Rough figures, taken from calculations and perturbed at random

Within approximate HSE06, substitutional Al on the Ga site as a nearest neighbour of Mg at a site normally held by Ga in β-Ga2O3 (C2/m) is found to have a charge-conserving binding energy for Al_Ga(0) + Mg_Ga(+1) → Al_Ga–Mg_Ga(+1) of 0.05 eV. Within approximate HSE06, a single Al atom replacing La and Y occupying one La site side by side in hexagonal La2O3 (P-3m1) is found to have a E_B (neutral) of -0.07 eV. Within approximate HSE06, the Sc-on-Ti substitution with the O vacancy as its nearest neighbour in tetragonal SrTiO3 (I4/mcm) (remark: sensitive to the host's soft mode; the perfect host can distort, which the reference lacks) is found to have a binding energy (positive if they attract) (between neutral defects) of 2.95 eV. Within approximate HSE06, As on Si's site next to C on Si's site in silicon is found to have a binding energy of the pair in charge state -1 of -0.19 eV. Within approximate HSE06, B occupying one Al site next to interstitial H in wurtzite AlN is found to have a binding energy (positive if they attract) (Fermi level at mid-gap) of 1.43 eV. Within approximate HSE06, a complex of a F_O substitution and Zr on the Al site in α-Al2O3 (remark: some electrons of F_O–Zr_Al(-3) may be the host's own) is found to have a complex binding energy for total charge -3 of 2.95 eV. Within approximate HSE06, a single N atom replacing O directly beside Li on the Zn sublattice in wurtzite ZnO (remark: the host may rearrange around Li_Zn–N_O(+4); a level of Li_Zn(0) may be missing; Li_Zn probably holds its hole too weakly here; the host may rearrange around N_O(+3)) is found to have a binding energy (positive if they attract) (Fermi level at the valence band's top) of 2.96 eV. Within approximate HSE06, the nearest-neighbour pair of an empty O lattice site and Sr at a site normally held by Hf in Hf0.5Zr0.5O2 in hafnia's polar orthorhombic form, with Hf and Zr in alternate (001) planes is found to have a fixed-charge binding energy (q = -2) of 0.4 eV.